Estimated by a model fitted to DFT

ML-predicted HSE06 run on bulk 2H-MoS2, substitutional Cl on the S site directly beside Ca on the Mo sublattice finished: binding energy (positive if they attract) (between neutral defects) = 1.97 eV
ML-estimated r2SCAN run on Ge in Fd-3m, Bi migration by the interstitial mechanism, diamond-cubic, charge 0 finished: migration enthalpy = 1.24 eV
ML-HSE06 run on alpha-quartz SiO2 in P3221, substitutional As on the Si sublattice paired with a Li atom at an interstitial site finished: complex binding energy with E_F at the valence band's top = -1.31 eV
ML-predicted HSE06 run on diamond cubic Si in Fd-3m, Bi on Si's site next to interstitial Cl (remark: shallow levels aren't counted) finished: ε(+2/0) − E_V = 0.61 eV
surrogate HSE06 run on 2H-WS2 in P63/mmc, Zn on W's site next to Zn on W's site (remark: shallow levels aren't counted) finished: E(-2/-3) − E_VBM = 1.17 eV
ML-predicted HSE06 run on wurtzite AlN in P63mc, Be on Al's site next to Nb on Al's site finished: binding energy (positive if they attract) (Be_Al(-1) + Nb_Al(+2) → Be_Al–Nb_Al(+1)) = 1.25 eV
estimated HSE06 run on beta-Ga2O3 in C2/m, substitutional Sr on the Ga sublattice beside Mo at a Ga site (remark: shallow levels aren't counted) finished: +2/+1 charge-state transition energy above the VBM = 1.75 eV
ML-predicted HSE06 run on bixbyite In2O3 in Ia-3, substitutional I on the O site as a nearest neighbour of an interstitial H atom finished: equilibrium binding energy at the conduction band's bottom = -0.24 eV
ML-HSE06 run on monoclinic HfO2, Ni atom occupying a Hf site paired with interstitial Cu finished: energy gain upon Ni_Hf(+1) + Cu_i(+2) → Ni_Hf–Cu_i(+3) = 0.53 eV
surrogate HSE06 run on zinc-blende GaSb, Zr atom at an interstitial site [+2] finished: migration enthalpy = 1.54 eV
estimated HSE06 run on SiGe, ordered as zinc blende (the real alloy is random), substitutional B on the Si site paired with substitutional Au on the Ge site at nearest-neighbour distance (remark: shallow levels aren't counted) finished: charge transition level (+1/0) below the conduction band minimum = 1.05 eV
ML-HSE06 run on wurtzite GaN, first-neighbour pair formed by a single Li atom replacing Ga and Sn occupying one Ga site finished: complex binding energy with E_F at the conduction band's bottom = 1.01 eV